Estimated by a model fitted to DFT

estimated HSE06 gives Ag on Zn's site next to C on O's site in wurtzite ZnO (space group P63mc) a complex binding energy (Ag_Zn^{0} + C_O^{0} ⇌ (Ag_Zn–C_O)^{0}, positive = bound) of 1.11 eV.

ML-predicted HSE06 gives the (C_Al + Cd_Al) complex in wurtzite AlN a complex binding energy (neutral defects, positive = bound) of 4.22 eV.

estimated HSE06 gives the (Be_Al + Sn_Al) complex in corundum (Al2O3) a complex binding energy (neutral defects, positive = bound) of 5.53 eV.

ML-estimated HSE06 predicts that Li on Hf's site next to Ta on Hf's site in monoclinic HfO2 (space group P21/c) has a complex binding energy (neutral defects, positive = bound) of 3.85 eV.

surrogate HSE06 predicts that the (Cd_In + Hf_In) complex in zinc-blende InP has a complex binding energy (Cd_In^{-1} + Hf_In^{+1} ⇌ (Cd_In–Hf_In)^{0}, positive = bound) of 0.32 eV.

estimated HSE06 predicts that a substitutional Zr impurity at the La site next to interstitial vanadium in A-La2O3 has a complex binding energy (neutral defects, positive = bound) of 0.95 eV.

surrogate HSE06 gives Se on O's site next to Y on Zr's site in ZrSiO4 (space group I41/amd) a complex binding energy (Se_O^{+3} + Y_Zr^{0} ⇌ (Se_O–Y_Zr)^{+3}, positive = bound) of 1.31 eV.

ML-estimated HSE06 predicts that the (Sr_Y + O_i) complex in C-type Y2O3 has a complex binding energy (E_F = E_v + E_g/2, positive = bound) of -0.38 eV.

ML-estimated HSE06 gives the (Li_Zr + S_O) complex in m-ZrO2 a complex binding energy (neutral defects, positive = bound) of 4.03 eV.

ML-estimated HSE06 gives the (As_Ge + C_O) complex in rutile GeO2 a complex binding energy (neutral defects, positive = bound) of 2.73 eV.

estimated HSE06 gives the (B_Si + Ca_Si) complex in quartz (SiO2) (space group No. 154) a complex binding energy (neutral defects, positive = bound) of 2.48 eV.

estimated HSE06 gives the (La_Si + Sn_Si) complex in Si2N2O (space group No. 36) a complex binding energy (La_Si^{-1} + Sn_Si^{0} ⇌ (La_Si–Sn_Si)^{-1}, positive = bound) of 0.05 eV.

ML-estimated HSE06 gives the (Sn_Si + Te_N) complex in β-Si3N4 a complex binding energy (Sn_Si^{0} + Te_N^{+1} ⇌ (Sn_Si–Te_N)^{+1}, positive = bound) of 0.02 eV.

estimated HSE06 predicts that the (Ag_Ge + V_Ge) complex in diamond-cubic Ge (space group No. 227) has a complex binding energy (Ag_Ge^{0} + V_Ge^{-1} ⇌ (Ag_Ge–V_Ge)^{-1}, positive = bound) of 2.29 eV.

ML-predicted HSE06 gives the (Li_C + Mg_C) complex in diamond (C) a complex binding energy (Li_C^{-1} + Mg_C^{-1} ⇌ (Li_C–Mg_C)^{-2}, positive = bound) of 5.95 eV.

ML-HSE06 gives Br on Sb's site next to Si on Ga's site in zinc-blende GaSb (space group F-43m) a complex binding energy (E_F = E_v + E_g/2, positive = bound) of 0.17 eV.

ML-HSE06 gives the (Sr_Hf + V_Zr) complex in HfZrO4 (space group No. 7) (ordered mixed crystal) a complex binding energy (Fermi level at the host's own trapped hole's level, positive = bound) of 1.21 eV.

ML-estimated HSE06 gives the (F_i + H_i) complex in cuprite (Cu2O) a complex binding energy (E_F = E_v + E_g/2, positive = bound) of 1.1 eV.

ML-predicted HSE06 predicts that the (P_W + Co_i) complex in 2H-WSe2 has a complex binding energy (neutral defects, positive = bound) of 1.74 eV.

ML-HSE06 gives Sn on Al's site next to Y on Al's site in rhombohedral LaAlO3 (space group R-3c) a complex binding energy (neutral defects, positive = bound) of 0.01 eV.

ML-predicted HSE06 predicts that Be on Ti's site next to Nb on Ti's site in anatase TiO2 (space group I41/amd) has a complex binding energy (Be_Ti^{0} + Nb_Ti^{+1} ⇌ (Be_Ti–Nb_Ti)^{+1}, positive = bound) of 0.22 eV.

surrogate HSE06 predicts that the (Sr_Si + Zr_Hf) complex in zircon-type HfSiO4 has a complex binding energy (Sr_Si^{-1} + Zr_Hf^{0} ⇌ (Sr_Si–Zr_Hf)^{-1}, positive = bound) of 0.27 eV.

estimated HSE06 predicts that the (Mn_Ga + Y_Ga) complex in wurtzite GaN (space group No. 186) has a complex binding energy (Mn_Ga^{-1} + Y_Ga^{0} ⇌ (Mn_Ga–Y_Ga)^{-1}, positive = bound) of 0.08 eV.

estimated HSE06 gives the (Al_Ga + Sr_Ga) complex in beta-Ga2O3 (space group No. 12) a complex binding energy (neutral defects, positive = bound) of 0.13 eV.

ML-estimated HSE06 predicts that the (V_Se + K_i) complex in zinc-blende ZnSe (space group No. 216) has a complex binding energy (n-type limit, E_F = E_c, positive = bound) of 1.37 eV.

surrogate HSE06 gives the (V_O + C_i) complex in wurtzite BeO (space group No. 186) a complex binding energy (E_F = E_v + E_g/2, positive = bound) of 3.23 eV.

ML-predicted HSE06 gives the (La_Sc + S_O) complex in C-type Sc2O3 a complex binding energy (La_Sc^{0} + S_O^{+2} ⇌ (La_Sc–S_O)^{+2}, positive = bound) of 0.36 eV.

surrogate HSE06 gives Ba on Sn's site next to Ge on Sn's site in α-SnO (space group P4/nmm) a complex binding energy (Ba_Sn^{0} + Ge_Sn^{0} ⇌ (Ba_Sn–Ge_Sn)^{0}, positive = bound) of 0.15 eV.

ML-HSE06 predicts that Cl on F's site next to interstitial K in CaF2 (space group Fm-3m) has a complex binding energy (Cl_F^{0} + K_i^{+1} ⇌ (Cl_F–K_i)^{+1}, positive = bound) of 0.25 eV.

ML-HSE06 predicts that the (Cl_O + N_O) complex in ceria (CeO2) (space group No. 225) has a complex binding energy (Cl_O^{+1} + N_O^{-1} ⇌ (Cl_O–N_O)^{0}, positive = bound) of 0.42 eV.

ML-HSE06 gives the (B_Mo + P_S) complex in 2H-MoS2 a complex binding energy (p-type limit, E_F = E_v, positive = bound) of 1.21 eV.

ML-predicted HSE06 gives Si on Sr's site next to Zn on Ti's site in tetragonal SrTiO3 (space group I4/mcm) a complex binding energy (neutral defects, positive = bound) of 4.96 eV.